Machine-learning estimates for known or invented materials

Au11BaPd in C2/m was studied in ML-DFT-r2SCAN, where its interband ε2 (1.5 eV) equals 20.5.
Be3NSi in Pm-3m was studied in ML-DFT-r2SCAN, where its interband ε2 (1.5 eV) equals 5.43.
CaIrTl in P63mc was studied in ML-DFT-r2SCAN, where its interband ε2 (1.5 eV) equals 21.3.
Within ML-DFT-r2SCAN, Ca2GeNi2 in C2/c is found to have an interband ε2 (1.5 eV) of 20.6.
Within ML-DFT-r2SCAN, InPdRh4Ta2 in R-3m is found to have an interband ε2 (1.5 eV) of 23.0.
Within ML-DFT-r2SCAN, SSe2Te3Ti6 in C2/m is found to have an interband ε2 (1.5 eV) of 19.2.
Mg5Mo6Si in Cmmm was studied in ML-DFT-r2SCAN, where its interband ε2 (1.5 eV) equals 29.1.
AlIr2RuSc10 in P4/mmm was studied in ML-DFT-r2SCAN, where its interband ε2 (1.5 eV) equals 23.7.